Rough figures, taken from calculations and perturbed at random

Compound  Space group  Case  Theory  Remark  Result
zinc-blende ZnS  F-43m  Na on Zn's site next to a vacancy of S  approximate DFT-HSE06  -  E(+/-) - E$_{VBM}$ 2.16 eV
4H-SiC  P63mc  B on Si's site next to a vacancy of C  approximate DFT-HSE06  -  E(0/-) - E$_{VBM}$ 2.51 eV
beta-Si$_3$N$_4$  -  Mg–Mg defect pair (MgSi–MgSi)  approximate DFT-HSE06  -  E(2-/3-) - E$_{VBM}$ 2.54 eV
o-HfO$_2$  Pca2$_1$  W substitutional on Hf (WHf)  approximate DFT-HSE06  some electrons of W_Hf(-4) may be the host's own  E(3-/4-) - E$_{VBM}$ 5.41 eV
monoclinic ZrO$_2$  P2$_1$/c  N–Ca defect pair (NO–CaZr)  approximate DFT-HSE06  the host may rearrange around Ca_Zr–N_O(0); Ca_Zr–N_O(-1) has rearranged away from the named sites; the host may rearrange around Ca_Zr–N_O(-1)  E(0/-) - E$_{VBM}$ 2.09 eV
cubic Sc2O3  Ia-3  N on O's site next to Si on Sc's site  approximate DFT-HSE06  -  E(5+/4+) - E$_{VBM}$ 1.16 eV
monoclinic Ga$_2$O$_3$  -  Zn–N defect pair (ZnGa–NO)  approximate DFT-HSE06  -  E(-/2-) - E$_{VBM}$ 2.88 eV
hafnon (HfSiO$_4$)  -  vacancy–F defect pair (VO–FO)  approximate DFT-HSE06  -  E(+/-) - E$_{VBM}$ 5.38 eV
2H-WSe2  P63/mmc  N on Se's site next to Ta on W's site  approximate DFT-HSE06  -  E(0/-) - E$_{VBM}$ 0.28 eV
cubic CaF$_2$  Fm-3m  F–O defect pair ($\mathrm{F_{i}}$–$\mathrm{O_{F}}$)  approximate DFT-HSE06  -  E(0/-) - E$_{VBM}$ 3.33 eV
bixbyite In$_2$O$_3$  Ia-3  O vacancy defect (VO)  approximate DFT-HSE06  at or just beyond a band edge in HSE06  E(+/0) - E$_{VBM}$ 2.8 eV
alpha-quartz GeO$_2$  P3$_1$21  vacancy–Si defect pair (VO–SiGe)  approximate DFT-HSE06  Si_Ge–v_O(+2) may not be converged  E(2+/0) - E$_{VBM}$ 2.9 eV
alpha-Al2O3  R-3c  C on O's site next to Y on Al's site  approximate DFT-HSE06  C_O–Y_Al(+6) may not be converged; C_O–Y_Al(+4) may not be converged; the host may rearrange around C_O–Y_Al(+4); the host may rearrange around C_O–Y_Al(+6)  E(6+/4+) - E$_{VBM}$ 0.93 eV
cubic BN  F-43m  vacancy–O defect pair (VB–ON)  approximate DFT-HSE06  -  E(+/0) - E$_{VBM}$ 0.34 eV
monoclinic HfZrO$_4$  Pc  F substitutional on O (FO), chemically ordered alloy  approximate DFT-HSE06  -  E(0/-) - E$_{VBM}$ 5.31 eV
α-quartz SiO$_2$  -  F–As defect pair ($\mathrm{F_{i}}$–$\mathrm{As_{Si}}$)  approximate DFT-HSE06  the host may rearrange around As_Si–F_i(-2)  E(0/2-) - E$_{VBM}$ 5.6 eV
GaN  -  Sn–Sn defect pair (SnGa–SnGa)  approximate DFT-HSE06  at or just beyond a band edge in HSE06  E(+/0) - E$_{VBM}$ 2.92 eV